Estimates for ideal, clean interfaces

{"compound": "PtGe(011) [Pnma] deposited on TmMg(100) [Pm-3m]", "method": "estimated r²SCAN+rVV10", "ideal work of separation (W_sep) [J m⁻²]": 3.35}
{"compound": "BeS(110) [F-43m] deposited on ZnSiN2(010) [Pna21]", "method": "estimated r²SCAN+rVV10", "ideal work of separation (W_sep) [J m⁻²]": 1.03}
{"compound": "CsPbCl3(100) [Pm-3m] deposited on ZnCr2O4(100) [Fd-3m]", "method": "estimated r²SCAN+rVV10", "ideal work of separation (W_sep) [J m⁻²]": 1.23}
{"compound": "NiSi(001) [Pnma] deposited on YNi2(100) [Fd-3m]", "method": "estimated r²SCAN+rVV10", "ideal work of separation (W_sep) [J m⁻²]": 3.7}
{"compound": "Na(110)/Ti-terminated Ti2SnC(0001)", "method": "estimated r²SCAN+rVV10", "remark": "this method has passed no lab check, and failed one on pairs that react", "separation work [J m⁻²]": 1.3}
{"compound": "CuAu3(110) [Pm-3m] deposited on XeF4(10-2) [P21/c]", "method": "estimated r²SCAN+rVV10", "remark": "this method failed a lab check: work of separation", "ideal work of separation (W_sep) [J m⁻²]": 1.96}
{"compound": "Pm-3m LuMg(110) on Pm-3m YAg(110)", "method": "estimated r²SCAN+rVV10", "ideal work of separation (W_sep) [J m⁻²]": 2.49}
{"compound": "Rh(001)/Zr-terminated Zr2SnC(0001)", "method": "estimated r²SCAN+rVV10", "remark": "this method has passed no lab check, and failed one on pairs that react", "separation work [J m⁻²]": 5.55}
{"compound": "Fm-3m Cu(111) on Pm-3m CoAl(110)", "method": "estimated r²SCAN+rVV10", "ideal work of separation (W_sep) [J m⁻²]": 3.58}
{"compound": "W(110) on MgCO3(10−14) (calcite structure)", "method": "estimated r²SCAN+rVV10", "remark": "this method failed a lab check: a work of adhesion's change between two substrates", "separation work [J m⁻²]": 0.79}
{"compound": "WC(10-10) [P-6m2] deposited on NiSb2(101) [Pnnm]", "method": "estimated r²SCAN+rVV10", "ideal work of separation (W_sep) [J m⁻²]": 2.23}
{"compound": "Ti3O(0001) [P-31c] deposited on Bi(01-15) [R-3m]", "method": "estimated r²SCAN+rVV10", "ideal work of separation (W_sep) [J m⁻²]": 2.23}
{"compound": "Pd4S(001) [P-421c] deposited on La2O2S(0001) [P-3m1]", "method": "estimated r²SCAN+rVV10", "remark": "this method failed a lab check: work of separation", "ideal work of separation (W_sep) [J m⁻²]": 1.42}
{"compound": "Co2MnSi(111) [Fm-3m] deposited on NiGe(011) [Pnma]", "method": "estimated r²SCAN+rVV10", "ideal work of separation (W_sep) [J m⁻²]": 3.61}
{"compound": "P-6m2 WC(11-20) on Pm-3m ScPt3(111)", "method": "estimated r²SCAN+rVV10", "ideal work of separation (W_sep) [J m⁻²]": 4.84}
{"compound": "Al3Sc(111)/CeO2(111)", "method": "estimated r²SCAN+rVV10", "remark": "this method failed a lab check: a work of adhesion's change between two substrates", "separation work [J m⁻²]": 1.89}